Machine-learning estimates for real and hypothetical materials

Formula & Space group & Case & Theory & Remark & Result \\
\hline
CoNiS$_4$ (2L) & - & - & ML-r2SCAN+rVV10 & this method failed a lab check & work of separation 0.791 J/m² \\
glassy Si-Nb-Ti-O (cation ratio Si:Nb:Ti = 70:18:12) & - & - & ML-r2SCAN with HSE06's shift & a learned potential made the glass; this method failed a lab check & estimated Tauc gap 4.82 eV \\
potassium peroxide (111) covered by tantalum nitride (10$\bar{1}$0) [P$\bar{6}$2m] & - & - & ML-r2SCAN+rVV10 with HSE06 band edges & this method failed a lab check & electron barrier 1.99 eV \\
glassy germanium-silicon-selenium (29 at.% Ge, 16 at.% Si and 55 at.% Se) & - & - & ML-r2SCAN+D3 & a learned potential made the glass & formation energy -0.21 eV/atom \\
PbHf$_x$Ge$_{1-x}$O$_3$ (x = 0.25)–strontium stannate heterointerface, pseudomorphic on LSAT(001) & - & - & an ML model of a dielectric-dependent hybrid + spin-orbit coupling & this method failed a lab check & hole barrier from the first layer into the second 1.52 eV \\
GaTaO$_4$ & C2/m & neutral O-site vacancy (V$_\text{O}$), in the oxygen-rich limit & ML-r2SCAN & - & defect formation energy 5.16 eV \\
W & Pm$\bar{3}$n & dilute limit of S doping & ML-r2SCAN & - & heat of solution from its element 2.31 eV \\
Sc$_2$GeO$_4$(OH)$_2$ & C2/c & - & ML-r2SCAN & - & hole mass 4.2 m_e \\
SrCa3Pt & Cm & - & ML-r2SCAN & - & mean linear thermal expansion at 300 K 16.5 ppm/K \\
Sm2CdO4 & C2/m & - & ML-HSE06 & 4f levels left out & estimated band gap 3.83 eV \\
Li$_2$Sr$_5$Mg$_{10}$Si$_4$S$_{18}$ & P3m1 & - & ML-r2SCAN+rVV10 & - & bulk modulus 60 GPa \\
CuLaO$_2$ & R$\bar{3}$m & O-site vacancy (V$_\text{O}$), at the defect's most favorable μ limit & ML-r2SCAN with HSE06 band edges & further charges may be stable & formation energy with Fermi level in mid gap 3.71 eV \\